ML estimates (not simulated directly)

SmRuF7 (P21/c) by ML-DFT (r2SCAN) → m_h 27 m_0
rhombohedral In₄MgY₃Te₈ (R-3m) by ML-r²SCAN+rVV10 → bulk modulus B_0 39 GPa
monoclinic CuTa₂P (P2₁/m) by ML-DFT (r2SCAN) → predicted band gap E_g 0.0 eV
In2RhSi3 (P6/mmm) by ML-DFT (r2SCAN) → predicted band gap E_g 0.0 eV
amorphous W51B30Ti11Mo8 by ML-DFT (r2SCAN) (remark: a learned potential made the glass) → ρ 14.0 g/cm³
Ba3Pt2 (R-3), neutral Ba vacancy, Ba-rich by ML-DFT (r2SCAN) → formation energy E_f 1.7 eV
trigonal VSrSbO₆ (P-31c), (0001) facet, from the bulk band edges by ML-hybrid DFT (HSE06) → ionization potential (IP) 5.7 eV
In₀.₁₈₇₅Ga₀.₈₁₂₅As₀.₆₂₅Sb₀.₃₇₅/InₓAl₁₋ₓAs (x = 0.1875) heterostructure grown on InP(001) by ML-HSE06 with spin–orbit coupling (remark: this method failed a lab check) → band offset CBM(In₀.₁₈₇₅Al₀.₈₁₂₅As) − CBM(In₀.₁₈₇₅Ga₀.₈₁₂₅As₀.₆₂₅Sb₀.₃₇₅) 0.5 eV
Zr₅Te₄(110) deposited on ZrTe₅(010), coincidence cell 2 by ML-r²SCAN+rVV10 (remark: this method failed a lab check) → work of separation 0.5 J/m2
triclinic Cu₃MnSe₄O₁₂ (P-1) by ML-r²SCAN+U → m_h 6 m_0
YSb contact on ZnO(000-1) by ML-DFT (r2SCAN) → interfacial energy σ -2.5 J/m2
tetragonal Ir₂BaSi₂ (I4/mmm) by ML-DFT (r2SCAN) → predicted band gap E_g 0.0 eV
cubic Ac₂Pb₂O₇ (Fd-3m), (100) facet by ML-DFT (r2SCAN) → ionization potential (IP) 4.6 eV
TbNiSb(110)/CdSnP₂(110) heterojunction by ML-r²SCAN+rVV10 with HSE06 band edges (remark: 4f levels left out) → band offset VBM(TbNiSb) − VBM(CdSnP₂) 0.7 eV
1L-PdSe₂/Al(110) by ML-r²SCAN+rVV10 with HSE06 band edges (remark: this method failed a lab check) → E_c − E_F at the interface 0.9 eV
orthorhombic VTiLaO₆ (Pna2₁), (210) facet by ML-DFT (PBEsol) → surface energy 0.9 J/m2
a-SiO₂/a-HfO₂ heterostructure with a ternary oxide interlayer of 50 cation% Pa and 50 cation% Co at a cation sheet density of 3.6×10¹⁴ cm⁻² by ML-DFT (r2SCAN) (remark: a learned potential made the glass; this method failed a lab check; the HfO2 is largely crystalline) → V_t shift -0.23 V
Rh₂Sb contact on H-terminated diamond(110) by ML-r²SCAN with HSE06 band edges (remark: this method failed a lab check) → E_c − E_F at the interface 4.9 eV
tetragonal Cr₃TePd₁₈S₂ (P-4) by ML-DFT (r2SCAN) → Drude plasma energy ħΩ_p 2.1 eV
Sr6HfSe8 (Fm-3m) by an ML model of an optimally tuned hybrid with spin-orbit coupling → predicted band gap E_g 3.6 eV
trigonal AuCu₂Y₃Te₆ (P31m) by ML-DFT (r2SCAN) → m_h 0.4 m_0
Mg2ZnSeS2 (Cmc21) by ML-r²SCAN+rVV10 → modulus of elasticity in shear 22 GPa
monolayer ZrS2 on ZrSiSe by ML-r²SCAN+rVV10 with HSE06 band edges (remark: this method failed a lab check) → E_c − E_F at the interface 0.3 eV
fcc copper, dilute limit of Ca doping by ML-DFT (r2SCAN) → solution enthalpy referenced to the pure solute element 1.5 eV